monoclinic AgSe5 in C2/m, #12 by ML-r²SCAN+rVV10 → estimated Eg 0.00 eV